Estimates, from a fitted model

Columns: ML-estimated κ_L [W/(m K)]; ML-estimated shear modulus [gigapascals]; ML-estimated bulk modulus [gigapascals]; ML-estimated atomic volume [Å^3]; ML-estimated room-temperature thermal conductivity [W/mK]
AsVRu₂ | 5.5 90 225 13.65 5.6
TiRuAl | 12.0 80 167 14.80 13.9
YLuBi | 3.39 35 64 28.0 10.2
SrHg2Bi2 | 0.76 13 39.9 30.7 4.64
MnCo₂Ni | 27.2 80 157 11.65 80
NaZn₆P₄ | 1.72 32 61 18.52 2.24
CuCdGaS3 (space group F-43m) | 4.74 27 76 20.7 2.23
NbSnRu2 | 5.4 110 240 15.69 6.4
GePSe₃ (space group P3̄1m, trigonal) | 1.89 15 30.2 24.5 2.11
SmAuGe | 3.42 44 96 21.2 2.13
CoSnTe₃ (space group R3̄, rhombohedral) | 1.74 19 37.0 27.2 1.26
Ta3Cr4SiSn | 7.1 100 189 14.81 3.69
Pd₀.₈Rh₀.₂SeS | 6.0 25 55 19.44 4.56
RuAl₃ (space group P4₂/mnm, tetragonal) | 4.82 76 124 15.96 7.2
SnTeO | 3.18 19 34.9 23.0 3.12
Tl₀.₄₆Ag₀.₅₄GaTe₂ | 0.60 16 32.0 29.6 0.58
Na0.18Ag0.82InSe2 | 0.498 15 43.0 25.3 0.64
SiSb3O5 | 3.12 32 45.4 15.83 3.17
RuGe₀.₂₈Sb₂Te₀.₇₂ | 1.63 47 87 23.4 2.25
SrInAlS₄ | 1.86 22 38.6 24.7 1.27
ZrCo0.85Ir0.15Sb | 9.9 80 139 18.82 11.5
Bi₂CSe | 1.61 19 43.5 24.9 2.29
Cu₂MnSnTe₄ | 2.56 18 46.2 28.7 2.25
Bi₃As₀.₀₃GeSb₀.₉₇Te₇ | 0.54 19 37.6 31.7 0.72